Q: What does ML-r2SCAN+rVV10 give for the cubic La₂O₃(110)/orthorhombic CaCl₂(100) interface (remark: this method failed a lab check)?
A: The work of separation is 0.7 J m-2.

Task: estimate the ML-HSE06 result for PuAcP₂Br (space group #11).
Answer: estimated energy gap 0.8 eV

Q: What does ML-r2SCAN give for PdZr on a-SiO₂ (remark: a learned potential made the glass; this method failed a lab check)?
A: The effective work function of the metal on the dielectric is 3.9 eV.

Q: What does ML-r2SCAN with HSE06 band edges give for Cl on O's site in Li3PO4 (space group Pmn21) (remark: further charges may be stable)?
A: The (0/-) CTL above the VBM is 5.5 eV.

Task: estimate the ML-r2SCAN with HSE06 band edges result for the TiH₂/Ge(110) interface (remark: this method failed a lab check).
Answer: Ec − EF at the interface 0.5 eV

Q: What does ML-r2SCAN give for Tl₂O₃ (space group #61)?
A: The bulk modulus is 122 GPa.

Task: estimate the ML-r2SCAN+rVV10 with HSE06 band edges result for Ta(110)/MgAl₂O₄(001) (spinel type).
Answer: Ec − EF at the interface 2.7 eV

Task: estimate the ML-PBE0 result for Si2B2AsPO12 (space group P-1) (remark: without LO-TO splitting).
Answer: highest phonon wavenumber at q = 0 (without LO–TO splitting) 1357 cm^-1